formula & theory & remark & φBn [eV] \\
\hline
AuGa2 on 6H-SiC(0001) & ML-r2SCAN with HSE06 band edges & this method failed a lab check & 1.2 \\
film of Pt3In on N-terminated diamond (111) & ML-r2SCAN with HSE06 band edges & this method failed a lab check & 0.9 \\
film of Yb on α-Ga2O3 (0001) & ML-r2SCAN with HSE06 band edges & this method failed a lab check & -0.1 \\
Ti3Rh5 on InAs(110) & ML-r2SCAN with HSE06 band edges & this method failed a lab check & -0.4 \\
film of CrB on SiGe (001) & ML-r2SCAN with HSE06 band edges & this method failed a lab check & 0.7 \\
film of YNi3 on AlN (0001) & ML-r2SCAN with HSE06 band edges & this method failed a lab check & 2.9 \\
film of YZn3 on AlGaN2 (0001) & ML-r2SCAN with HSE06 band edges & this method failed a lab check & 1.4 \\
film of Hf2Cu on β-Ga2O3 (100) & ML-r2SCAN with HSE06 band edges & this method failed a lab check & 0.0 \\